Approximate values from a learned model for real and hypothetical materials (not first-principles results):

With ML-r2SCAN+rVV10, we obtain for Pt(001) on Si-terminated caesium chloride-structured RuSi(111) (remark: this method failed a lab check) a metal–substrate work of adhesion W$_a$ (not exceeding 2σ_metal) of 4.1 J/m2.
With ML-r2SCAN+rVV10, we obtain for Nb(110) on TaN-ended TaN(11−21) (ε-TaN structure) (remark: this method failed a lab check) a metal–substrate work of adhesion W$_a$ (not exceeding 2σ_metal) of 3.7 J/m2.
Calculations on Ag(111) on Ga$_2$O$_3$(0001) (corundum type) with ML-r2SCAN+rVV10 (remark: this method failed a lab check) yield a metal–substrate work of adhesion W$_a$ (not exceeding 2σ_metal) of 1.0 J/m2.
With ML-r2SCAN+rVV10, we obtain for Co(0001) on B-terminated aluminium diboride-structured VB$_2$(0001) (remark: this method failed a lab check) a metal–substrate work of adhesion W$_a$ (not exceeding 2σ_metal) of 4.5 J/m2.
With ML-r2SCAN+rVV10, we obtain for Sb(0001) on Si-ended Mo3Si(110) (A15 structure) (remark: this method failed a lab check) a metal–substrate work of adhesion W$_a$ (not exceeding 2σ_metal) of 0.6 J/m2.
With ML-r2SCAN+rVV10, we obtain for Li(110) on AlF3(01−12) (rhombohedral trifluoride structure) (remark: this method failed a lab check) a metal–substrate work of adhesion W$_a$ (not exceeding 2σ_metal) of 0.8 J/m2.
Calculations on Ag(111) on NaCl(110) (rock salt structure) with ML-r2SCAN+rVV10 (remark: this method failed a lab check) yield a metal–substrate work of adhesion W$_a$ (not exceeding 2σ_metal) of 0.46 J/m2.
With ML-r2SCAN+rVV10, we obtain for Cr(110) on ZrO2-terminated cubic perovskite-structured BaZrO$_3$(001) (remark: this method failed a lab check) a metal–substrate work of adhesion W$_a$ (not exceeding 2σ_metal) of 1.6 J/m2.
Calculations on Pt3Sn(111) on Sr-ended SrHfO3(101) (orthorhombic perovskite structure) with ML-r2SCAN+rVV10 (remark: this method failed a lab check) yield a metal–substrate work of adhesion W$_a$ (not exceeding 2σ_metal) of 1.2 J/m2.
Calculations on Ga(010) on spinel-structured ZnGa$_2$O$_4$(001) with ML-r2SCAN+rVV10 (remark: this method failed a lab check) yield a metal–substrate work of adhesion W$_a$ (not exceeding 2σ_metal) of 1.1 J/m2.
Calculations on TiN(001) on B-terminated aluminium diboride-structured AlB$_2$(0001) with ML-r2SCAN+rVV10 (remark: this method failed a lab check) yield a metal–substrate work of adhesion W$_a$ (not exceeding 2σ_metal) of 1.9 J/m2.
With ML-r2SCAN+rVV10, we obtain for Ti(0001) on ZnGa2O4(001) (spinel structure) (remark: this method failed a lab check) a metal–substrate work of adhesion W$_a$ (not exceeding 2σ_metal) of 3.1 J/m2.